Output of a DFT surrogate:

Compound	Symmetry	Case	Theory	Remark	Result
Cd2HgTe3	Cmc21, No. 36	Sn-for-Te substitution (Sn_{Te}), in the growth environment that most promotes this defect	ML-r2SCAN+rVV10 with HSE06 band edges	further charges may be stable	defect formation energy E^f for a mid-gap Fermi level 1.96 eV
Sr2Mg5Mo5	Pmmm	-	ML-DFT (r2SCAN)	-	elastic shear modulus 34.2 GPa